| formula | space group | theory | absorptive part of the interband relative permittivity at 1.5 eV |
|---|---|---|---|
| Tl$_{4}$SeS$_{2}$ | #63 | ML-r2SCAN+rVV10 | 7.3 |